trigonal Ca3La2Mn3Pt5 (P3m1) was studied in ML-r2SCAN, where its bulk modulus B0 equals 73 GPa.
an orthorhombic bismuth antimonate(001) slab (Cmc2_1) was studied in ML-r²SCAN+rVV10, where its E_surf equals 1.12 J m-2.
Within ML-r2SCAN, monoclinic Mg3Zr2F14 (C2/c) is found to have an E_form of -3.88 eV per atom.
amorphous 67.9Ta2O5-15.6Ga2O3-16.5CaO (mol%) was studied in ML-r2SCAN (remark: a learned potential made the glass), where its ε(0) equals 16.2.